Rough figures, taken from calculations and perturbed at random

AlN (aluminum nitride), defect pair of a N vacancy and a Ge atom occupying an Al lattice site by approximate HSE06 -> (+3/+2) thermodynamic transition level above the valence band edge -0.07 eV
2H-molybdenum disulphide in P63/mmc, no. 194, defect pair of an O atom occupying a S lattice site and a C atom occupying a S lattice site by approximate HSE06 (remark: C_S–O_S(-1) has its parts in two layers) -> binding energy E_b for E_F at midgap (isolated defects minus complex) 0.02 eV
HfZrO4 in Pc, Mg on Hf's site next to N on O's site, an ordered alloy by approximate HSE06 -> binding energy E_b for Mg_Hf (q = -2) + N_O (q = -1) ⇌ (Mg_Hf-N_O) (q = -3) (isolated defects minus complex) -0.97 eV
beta-Si3N4 in P63/m, Si on N's site next to Ti on Si's site by approximate HSE06 -> binding energy E_b for Si_N (q = +2) + Ti_Si (q = 0) + h⁺ ⇌ (Si_N-Ti_Si) (q = +3) (isolated defects minus complex) 3.05 eV
Si (silicon), defect pair of Se at a substitutional site and Al at a substitutional site by approximate HSE06 -> binding energy E_b for Al_Si (q = -1) + Se_Si (q = +2) ⇌ (Al_Si-Se_Si) (q = +1) (isolated defects minus complex) 1.38 eV
monoclinic ZrO2 in P21/c, Cl on O's site next to Y on Zr's site by approximate HSE06 (remark: the host may rearrange around Cl_O(+3); the host may rearrange around Y_Zr(+1)) -> binding energy E_b for Cl_O (q = +3) + Y_Zr (q = +1) ⇌ (Cl_O-Y_Zr) (q = +4) (isolated defects minus complex) 1 eV
4H-SiC in P63mc, B on Si's site next to Ga on Si's site by approximate HSE06 -> binding energy E_b for neutral pair from neutral constituents (isolated defects minus complex) 0.12 eV
HfO2 in Pca21, Al migration by the interstitial mechanism, polar orthorhombic, charge +3 by approximate r2SCAN (remark: 1 of the search's elastic bands or relaxations gave no result, which could hide a lower path) -> E_m along [0 0 1] 1.9 eV
alpha-Al2O3 in R-3c, C on Al's site next to Ga on Al's site by approximate HSE06 -> (+2/+1) thermodynamic transition level above the valence band edge 0.47 eV
Ge (germanium), defect pair of Ga at a substitutional site and B at a substitutional site by approximate HSE06 -> binding energy E_b for E_F at the VBM (isolated defects minus complex) -0.19 eV
monoclinic gallium(III) oxide, defect pair of a Ge atom occupying a Ga lattice site and a C atom occupying an O lattice site by approximate HSE06 -> binding energy E_b for C_O (q = 0) + Ge_Ga (q = +1) ⇌ (C_O-Ge_Ga) (q = +1) (isolated defects minus complex) 0.75 eV
AlAs in F-43m, S migration by the vacancy mechanism, zinc-blende, on As's site, paired with a vacancy of As, charge -2 by approximate HSE06 -> three-dimensional migration energy 2.77 eV
cubic diamond (carbon), defect pair of Mg at a substitutional site and B at a substitutional site by approximate HSE06 -> binding energy E_b for E_F at the VBM (isolated defects minus complex) 3.27 eV
MgO in Fm-3m, Ni migration by the vacancy mechanism, rock-salt, on Mg's site, paired with a vacancy of Mg, charge -2, unpaired electrons: 2 by approximate r2SCAN -> three-dimensional migration energy 2.52 eV
zircon-type hafnium orthosilicate, defect pair of an O vacancy and an Al atom occupying a Si lattice site by approximate HSE06 -> binding energy E_b for Al_Si (q = 0) + V_O (q = +2) ⇌ (Al_Si-V_O) (q = +2) (isolated defects minus complex) 0.97 eV
bixbyite In2O3 in Ia-3, Zn on In's site next to Zn on In's site by approximate HSE06 (remark: the host may rearrange around Zn_In–Zn_In(+1)) -> (+1/0) thermodynamic transition level below the conduction band edge 1.62 eV
rhombohedral yttrium oxyfluoride, migration of the P interstitial, -1 charge state by approximate r2SCAN -> three-dimensional migration energy 0.79 eV
InGaZnO4 (IGZO) in P2/m, no. 10, defect pair of a Zn vacancy and a W atom occupying an In lattice site, ordered mixed crystal by approximate HSE06 (remark: the host may rearrange around v_Zn(0)) -> binding energy E_b for neutral pair from neutral constituents (isolated defects minus complex) 5.38 eV
zinc-blende boron nitride, migration of the S interstitial, neutral by approximate r2SCAN -> three-dimensional migration energy 5.12 eV
GaN (gallium(III) nitride), defect pair of a Li atom occupying a Ga lattice site and a Ca atom occupying a Ga lattice site by approximate HSE06 (remark: the host may rearrange around Ca_Ga–Li_Ga(+1); the host may rearrange around Ca_Ga–Li_Ga(0)) -> (+1/0) thermodynamic transition level above the valence band edge 0 eV
GaAs (gallium(III) arsenide), migration of the Co interstitial, +1 charge state, unpaired electrons: 2 by approximate r2SCAN (remark: The search reached its limit of time before it had tried every likely hop, so a lower path is likelier than usual) -> three-dimensional migration energy 0.38 eV
α-quartz silicon dioxide in P3221, no. 154, defect pair of a C atom occupying a Si lattice site and a C atom occupying a Si lattice site by approximate HSE06 (remark: the host may rearrange around C_Si–C_Si(-1)) -> binding energy E_b for C_Si (q = 0) + C_Si (q = 0) + e⁻ ⇌ (C_Si-C_Si) (q = -1) (isolated defects minus complex) 1.41 eV